Rough figures, taken from calculations and perturbed at random.

In the case of tetragonal La2Pd2O5(110) on cubic AlP(110), the conduction-band edge of La2Pd2O5 above that of AlP from approximate r2SCAN+rVV10 with HSE06 band edges is 0.0 eV.
Note that the approximate r2SCAN+rVV10 with HSE06 band edges p-SBH for Pm-3m Ba3SnO(110) on R-3 ZnSnF6(01-12) (remark: this method failed a lab check: a barrier's change between two metals on one substrate) is about 6.26 eV.
For O replacing P at the interface between In0.5Al0.5P and the In0.5Ga0.5P(001) substrate (1.55×10¹⁴ per cm²), the approximate HSE06 partitioning energy (bulk In0.5Al0.5P minus bulk In0.5Ga0.5P) is about -0.89 eV.
Applied to Ga on As's site next to Si on As's site in zinc-blende GaAs (F-43m), approximate HSE06 gives the pair binding energy (positive if bound) for (Ga_As-Si_As)′′′ formed from Ga_As′′ + Si_As′ as -0.4 eV.
[approximate HSE06] The pair binding energy (positive if bound) for neutral defects for the O_N-V_N complex in c-boron nitride (remark: O_N–v_N can rearrange into a lower defect; v_N can rearrange into a lower defect) is 3.5 eV.
The approximate HSE06 functional places the metastable charge-state transition level (6+/5+) referenced to the VBM for the C_O-La_Al complex in α-alumina (remark: C_O–La_Al(+6) may not be converged; the host may rearrange around C_O–La_Al(+6)) at about 2.1 eV.
Within approximate r2SCAN+rVV10, the interfacial work of separation for the TiN(001)–B-terminated CuAl2-structured Mo2B(001) interface comes to about 2.21 J/m².
For reference, the approximate r2SCAN E_seg per defect for a Σ19(116) Cu grain boundary with C at interstitial sites 1 and 3 and at the loose substitutional site is -0.86 eV.
The table lists the approximate HSE06 metastable charge-state transition level (3+/2+) referenced to the VBM for the Cl_O-Ge_Zr complex in monoclinic zirconia as about 0.66 eV.
For reference, the approximate r2SCAN (Ansatz, on a learned potential's structure, cutoff ev: 650, mesh ang: 32) E_seg per defect for a (10-15) grain boundary in Ru with C in hole 1 and C in hole 3 and O for its tight atom is about -1.72 eV.
With the approximate r2SCAN with HSE06 band edges functional, the n-SBH for PtGe2 on top of BP(001) (remark: this method failed a lab check: a barrier's change between two contacts on one III–V crystal; this method failed a lab check: a barrier's change between two nitrides or other such compounds on Si or Ge) works out to about 1.46 eV.
We report the approximate r2SCAN E_seg per defect for a Σ13(134) grain boundary in Ir with Cl for its roomy atom as -3.0 eV.
Property: energy of the lowest-lying structure found with net charge -2 and pair distance 3.85 Å, referenced to the closest pair; system: the Ge_Si-Zn_Si complex in c-silicon; approximate r2SCAN value: 0.0 eV.
For the O_F-O_F complex in α-calcium fluoride, approximate r2SCAN gives the energy of the lowest-lying structure found with net charge -2 and pair distance 3.85 Å, referenced to the closest pair as about 0.02 eV.
The predicted conduction-band edge of β-Al0.75In0.25GaO3 above that of β-Al0.25Ga1.75O3 for the β-(AlxGa1−x)2O3 (x = 0.125)–β-AlxIn1−xGaO3 (x = 0.75) heterointerface on a (−201) β-Al0.75In0.25GaO3 substrate, using approximate dielectric-dependent hybrid+SOC, is about 0.4 eV.
The approximate r2SCAN result for the charge-state transition level (2+/+) referenced to the VBM of the N_O-Sc_Hf complex in baddeleyite-type hafnium oxide is 1.1 eV.
The approximate HSE06 prediction for the charge-state transition level (+/-) under the CBM of the Sr_Hf-Ta_Hf complex in monoclinic ordered Hf0.5Zr0.5O2 (Pc, monoclinic, an ordered alloy) (remark: the host may rearrange around Sr_Hf–Ta_Hf(+1)) is about 4.8 eV.
